Surrogate-model predictions

With ML-estimated r²SCAN+rVV10, we obtain for the NiAl(110)/Zr-terminated orthorhombic perovskite-structured CaZrO3(010) interface (remark: this method failed a lab check: a work of adhesion's change between two substrates) a work of separation W_sep of 1.27 J/m2.
Calculations on LaRh2(111)/Cu2O(111) with ML-estimated r²SCAN+rVV10 (remark: this method failed a lab check: work of separation) yield a work of separation W_sep of 2.29 J/m2.
With ML-estimated r²SCAN+rVV10, we obtain for V3Ge(100)/BaSnO3(100) (remark: this method failed a lab check: work of separation) a work of separation W_sep of 2.76 J/m2.
Calculations on the TiAl(101)/delafossite-structured PdCoO2(01−11) interface with ML-estimated r²SCAN+rVV10 (remark: this method has passed no lab check, and failed one on pairs that react) yield a work of separation W_sep of 4.59 J/m2.
Calculations on the Rh(001)/bismite-structured Bi2O3(−101) interface with ML-estimated r²SCAN+rVV10 (remark: this method failed a lab check: a work of adhesion's change between two substrates) yield a work of separation W_sep of 1.48 J/m2.
Calculations on NbAu2(11-20)/AlP(100) with ML-estimated r²SCAN+rVV10 (remark: this method failed a lab check: work of separation) yield a work of separation W_sep of 2.65 J/m2.
With ML-estimated r²SCAN+rVV10, we obtain for Fm-3m SnTe(111) on P63mc CdSe(0001)A a work of separation W_sep of 0.51 J/m2.
Calculations on WN(10-10)/Ho(10-10) with ML-estimated r²SCAN+rVV10 yield a work of separation W_sep of 3.49 J/m2.
With ML-estimated r²SCAN+rVV10, we obtain for TiAl(001)/LaNi2(111) a work of separation W_sep of 2.66 J/m2.
With ML-estimated r²SCAN+rVV10, we obtain for CaMg2Bi2(0001)/ZnSe(111)A a work of separation W_sep of 0.83 J/m2.
With ML-estimated r²SCAN+rVV10, we obtain for TiIr3(100)/Pm(0001) a work of separation W_sep of 4.19 J/m2.
Calculations on β-Co(100)/GeS(100) with ML-estimated r²SCAN+rVV10 (remark: this method failed a lab check: work of separation) yield a work of separation W_sep of 1.91 J/m2.
With ML-estimated r²SCAN+rVV10, we obtain for PdGa(100)/Sr3GeO(010) (remark: this method failed a lab check: work of separation) a work of separation W_sep of 1.53 J/m2.
With ML-estimated r²SCAN+rVV10, we obtain for P42/mnm NiF2(100) on Pnma LaGaO3(001) a work of separation W_sep of 1.74 J/m2.
Calculations on RbNdO2(0001)/LiCl(100) with ML-estimated r²SCAN+rVV10 yield a work of separation W_sep of 0.23 J/m2.
With ML-estimated r²SCAN+rVV10, we obtain for SrBi2Ta2O9(100)/BaCu2O2(001) a work of separation W_sep of 1.41 J/m2.